1. junction between In<sub>0.4375</sub>Ga<sub>0.5625</sub>As<sub>0.125</sub>P<sub>0.875</sub> and GaSb<sub>0.125</sub>As<sub>0.875</sub> grown on Ge(110): ML-HSE06 with spin–orbit coupling (remark: this method failed a lab check) E<sub>c</sub>(second layer) - E<sub>c</sub>(first layer) -0.14 eV
2. junction between Ge and Si<sub>0.875</sub>Ge<sub>0.0625</sub>Sn<sub>0.0625</sub> grown on Si<sub>0.59</sub>Ge<sub>0.41</sub>(001): ML-HSE06 with spin–orbit coupling (remark: this method failed a lab check) E<sub>c</sub>(second layer) - E<sub>c</sub>(first layer) -0.45 eV
3. junction between GaSb<sub>0.9375</sub>As<sub>0.0625</sub> and Hg<sub>0.3125</sub>Zn<sub>0.375</sub>Mg<sub>0.3125</sub>S<sub>0.6875</sub>Se<sub>0.3125</sub> grown on GaAs(001): ML-HSE06 with spin–orbit coupling (remark: this method failed a lab check) E<sub>c</sub>(second layer) - E<sub>c</sub>(first layer) -0.50 eV
4. junction between Sn and GaAs grown on Ge(001): ML-HSE06 with spin–orbit coupling (remark: this method failed a lab check) E<sub>c</sub>(second layer) - E<sub>c</sub>(first layer) -0.06 eV
5. junction between Al<sub>0.625</sub>In<sub>0.375</sub>As and In<sub>0.6875</sub>Ga<sub>0.3125</sub>As<sub>0.25</sub>P<sub>0.75</sub> grown on InP(001): ML-HSE06 with spin–orbit coupling (remark: this method failed a lab check) E<sub>c</sub>(second layer) - E<sub>c</sub>(first layer) -0.45 eV
6. CdS0.875Se0.125/GaAs0.75Sb0.25 on In0.25Al0.75As(001): ML-HSE06 with spin–orbit coupling (remark: this method failed a lab check) E<sub>c</sub>(second layer) - E<sub>c</sub>(first layer) 0.44 eV
7. GaAs/In0.1875Al0.0625Ga0.75As on InP(001): ML-HSE06 with spin–orbit coupling (remark: this method failed a lab check) E<sub>c</sub>(second layer) - E<sub>c</sub>(first layer) -0.07 eV
8. In0.75Al0.25As/Al0.9375Ga0.0625Sb on AlSb(001): ML-HSE06 with spin–orbit coupling (remark: this method failed a lab check) E<sub>c</sub>(second layer) - E<sub>c</sub>(first layer) 1.16 eV
9. junction between Ga<sub>0.8125</sub>Al<sub>0.1875</sub>Sb and Ga<sub>0.8125</sub>In<sub>0.1875</sub>Sb grown on InP(001): ML-HSE06 with spin–orbit coupling (remark: this method failed a lab check) E<sub>c</sub>(second layer) - E<sub>c</sub>(first layer) -0.17 eV
10. junction between Al<sub>0.8125</sub>In<sub>0.1875</sub>Sb and Ga<sub>0.3125</sub>Al<sub>0.6875</sub>Sb grown on InAs(110): ML-HSE06 with spin–orbit coupling (remark: this method failed a lab check) E<sub>c</sub>(second layer) - E<sub>c</sub>(first layer) 0.05 eV
11. junction between MgTe and Cd<sub>0.6875</sub>Hg<sub>0.3125</sub>Te grown on In<sub>0.375</sub>Al<sub>0.625</sub>Sb(001): ML-HSE06 with spin–orbit coupling (remark: this method failed a lab check) E<sub>c</sub>(second layer) - E<sub>c</sub>(first layer) -1.39 eV
12. junction between Cd<sub>0.8125</sub>Zn<sub>0.1875</sub>Se and Al<sub>0.5625</sub>In<sub>0.4375</sub>As grown on InP(110): ML-HSE06 with spin–orbit coupling (remark: this method failed a lab check) E<sub>c</sub>(second layer) - E<sub>c</sub>(first layer) 0.58 eV
13. junction between Ga<sub>0.25</sub>In<sub>0.75</sub>As and In<sub>0.125</sub>Ga<sub>0.875</sub>P<sub>0.625</sub>Sb<sub>0.375</sub> grown on InP(001): ML-HSE06 with spin–orbit coupling (remark: this method failed a lab check) E<sub>c</sub>(second layer) - E<sub>c</sub>(first layer) 0.74 eV
14. junction between Al<sub>0.5</sub>In<sub>0.5</sub>As and Al<sub>0.75</sub>In<sub>0.25</sub>P grown on InP(001): ML-HSE06 with spin–orbit coupling (remark: this method failed a lab check) E<sub>c</sub>(second layer) - E<sub>c</sub>(first layer) -0.07 eV
15. InP/Zn0.3125Cd0.1875Mg0.5Se0.75Te0.25 on GaSb(001): ML-HSE06 with spin–orbit coupling (remark: this method failed a lab check) E<sub>c</sub>(second layer) - E<sub>c</sub>(first layer) 0.59 eV
16. junction between AlSb<sub>0.625</sub>P<sub>0.375</sub> and Al<sub>0.3125</sub>In<sub>0.6875</sub>As grown on InP(001): ML-HSE06 with spin–orbit coupling (remark: this method failed a lab check) E<sub>c</sub>(second layer) - E<sub>c</sub>(first layer) -0.50 eV
17. junction between Al<sub>0.5</sub>In<sub>0.5</sub>As and Al<sub>0.75</sub>Ga<sub>0.25</sub>As<sub>0.6875</sub>Sb<sub>0.3125</sub> grown on Cd<sub>0.5625</sub>Mg<sub>0.4375</sub>S(001): ML-HSE06 with spin–orbit coupling (remark: this method failed a lab check) E<sub>c</sub>(second layer) - E<sub>c</sub>(first layer) 0.32 eV
18. Al0.8125Ga0.1875As0.9375Sb0.0625/GaP on GaAs(110): ML-HSE06 with spin–orbit coupling (remark: this method failed a lab check) E<sub>c</sub>(second layer) - E<sub>c</sub>(first layer) -0.03 eV
19. junction between AlSb<sub>0.3125</sub>As<sub>0.6875</sub> and Ga<sub>0.5625</sub>Al<sub>0.4375</sub>As grown on GaAs<sub>0.1875</sub>P<sub>0.8125</sub>(001): ML-HSE06 with spin–orbit coupling (remark: this method failed a lab check) E<sub>c</sub>(second layer) - E<sub>c</sub>(first layer) 0.49 eV
20. Zn0.5Cd0.5Se/Hg0.25Cd0.75S on InP(110): ML-HSE06 with spin–orbit coupling (remark: this method failed a lab check) E<sub>c</sub>(second layer) - E<sub>c</sub>(first layer) -0.48 eV
21. junction between Ga<sub>0.5</sub>In<sub>0.5</sub>As and In<sub>0.4375</sub>Al<sub>0.5625</sub>As<sub>0.8125</sub>P<sub>0.1875</sub> grown on AlAs(110): ML-HSE06 with spin–orbit coupling (remark: this method failed a lab check) E<sub>c</sub>(second layer) - E<sub>c</sub>(first layer) 0.44 eV
22. Hg0.0625Cd0.1875Mg0.75Se/Hg0.625Cd0.375S on Zn0.0625Mg0.9375Se(001): ML-HSE06 with spin–orbit coupling (remark: this method failed a lab check) E<sub>c</sub>(second layer) - E<sub>c</sub>(first layer) -1.32 eV
23. junction between Al<sub>0.9375</sub>Ga<sub>0.0625</sub>As<sub>0.125</sub>Sb<sub>0.875</sub> and In<sub>0.8125</sub>Ga<sub>0.1875</sub>As<sub>0.875</sub>Sb<sub>0.125</sub> grown on InAs(001): ML-HSE06 with spin–orbit coupling (remark: this method failed a lab check) E<sub>c</sub>(second layer) - E<sub>c</sub>(first layer) -1.31 eV
24. Si/In0.3125Ga0.6875P on InP(001): ML-HSE06 with spin–orbit coupling (remark: this method failed a lab check) E<sub>c</sub>(second layer) - E<sub>c</sub>(first layer) 0.70 eV
25. Si0.1875Ge0.8125/Si0.71875Ge0.28125 on Si0.75Ge0.25(001): ML-HSE06 with spin–orbit coupling (remark: this method failed a lab check) E<sub>c</sub>(second layer) - E<sub>c</sub>(first layer) -0.24 eV
26. junction between Ga<sub>0.8125</sub>Al<sub>0.1875</sub>N and Zn<sub>0.8125</sub>Mg<sub>0.1875</sub>O grown on ZnO(0001): ML-HSE06 with spin–orbit coupling (remark: this method failed a lab check) E<sub>c</sub>(second layer) - E<sub>c</sub>(first layer) -0.28 eV
27. junction between Al<sub>0.125</sub>In<sub>0.875</sub>As and In<sub>0.25</sub>Ga<sub>0.75</sub>As<sub>0.375</sub>Sb<sub>0.625</sub> grown on InAs(001): ML-HSE06 with spin–orbit coupling (remark: this method failed a lab check) E<sub>c</sub>(second layer) - E<sub>c</sub>(first layer) 0.30 eV
28. junction between Ga<sub>0.875</sub>Al<sub>0.125</sub>As and AlSb<sub>0.4375</sub>P<sub>0.5625</sub> grown on Al<sub>0.75</sub>Ga<sub>0.25</sub>Sb(001): ML-HSE06 with spin–orbit coupling (remark: this method failed a lab check) E<sub>c</sub>(second layer) - E<sub>c</sub>(first layer) 0.47 eV
29. InAs/Al0.9375Ga0.0625As0.0625Sb0.9375 on InP(001): ML-HSE06 with spin–orbit coupling (remark: this method failed a lab check) E<sub>c</sub>(second layer) - E<sub>c</sub>(first layer) 1.06 eV
30. junction between In<sub>0.1875</sub>Ga<sub>0.8125</sub>As<sub>0.1875</sub>Sb<sub>0.8125</sub> and InP<sub>0.25</sub>As<sub>0.75</sub> grown on InP(001): ML-HSE06 with spin–orbit coupling (remark: this method failed a lab check) E<sub>c</sub>(second layer) - E<sub>c</sub>(first layer) -0.65 eV
31. junction between Al<sub>0.125</sub>Ga<sub>0.875</sub>As<sub>0.625</sub>P<sub>0.375</sub> and Ge grown on GaAs(001): ML-HSE06 with spin–orbit coupling (remark: this method failed a lab check) E<sub>c</sub>(second layer) - E<sub>c</sub>(first layer) -0.22 eV
32. Hg0.625Zn0.375Se0.125Te0.875/Hg0.625Cd0.375S0.375Te0.625 on Zn0.4375Cd0.5625Te(001): ML-HSE06 with spin–orbit coupling (remark: this method failed a lab check) E<sub>c</sub>(second layer) - E<sub>c</sub>(first layer) -0.26 eV